Rough figures, taken from calculations and perturbed at random

Crystal & Space group & Case & Theory & Remark & Result \\
\hline
monoclinic ZrO2 & P21/c & Nb on Zr's site next to interstitial F & approximate HSE06 & Nb_Zr–F_i(+2) can rearrange into a lower defect; Nb_Zr–F_i(+2) is lower with its parts further apart; Nb_Zr–F_i can rearrange into a lower defect; the host may rearrange around Nb_Zr–F_i(+2); F_i(+1) can rearrange into a lower defect; F_i can rearrange into a lower defect & association energy (energy cost of separating the pair) for Fermi level at the host's own trapped hole's level -0.3 eV \\
hexagonal GaN & - & nitrogen-site vacancy complexed with boron replacing gallium & approximate HSE06 & - & association energy (energy cost of separating the pair) for neutral pair from neutral constituents 0.87 eV \\
zinc-blende InP & F-43m & Cd on In's site next to Cd on In's site & approximate HSE06 & - & association energy (energy cost of separating the pair) for Cd$_\text{In}^{-1}$ + Cd$_\text{In}^{-1}$ -> (Cd$_\text{In}$–Cd$_\text{In}$)$^{-2}$ -0.4 eV \\
wurtzite AlN & - & zirconium replacing aluminum complexed with boron replacing aluminum & approximate HSE06 & - & association energy (energy cost of separating the pair) for neutral pair from neutral constituents 0.26 eV \\
beta-Si$_3$N$_4$ & - & antisite silicon on the nitrogen sublattice complexed with hafnium replacing silicon & approximate HSE06 & some electrons of Hf_Si–Si_N(-3) may be the host's own; some electrons of Hf_Si(-2) may be the host's own & association energy (energy cost of separating the pair) for Hf$_\text{Si}^{-2}$ + Si$_\text{N}^{-1}$ -> (Hf$_\text{Si}$–Si$_\text{N}$)$^{-3}$ 0.25 eV \\
o-HfO$_2$ & #29 & interstitial hydrogen complexed with carbon replacing oxygen & approximate HSE06 & - & association energy (energy cost of separating the pair) for C$_\text{O}^{-2}$ + H$_\text{i}^{-1}$ -> (C$_\text{O}$–H$_\text{i}$)$^{-3}$ 0.17 eV \\
Si-I & - & interstitial nickel complexed with substitutional sulfur & approximate HSE06 & - & association energy (energy cost of separating the pair) for S$_\text{Si}^{+2}$ + Ni$_\text{i}^{0}$ -> (S$_\text{Si}$–Ni$_\text{i}$)$^{+2}$ 0.37 eV \\
alpha-Al$_2$O$_3$ & #167 & zirconium replacing aluminum complexed with yttrium replacing aluminum & approximate HSE06 & - & association energy (energy cost of separating the pair) for Y$_\text{Al}^{0}$ + Zr$_\text{Al}^{-1}$ -> (Y$_\text{Al}$–Zr$_\text{Al}$)$^{-1}$ 0.93 eV \\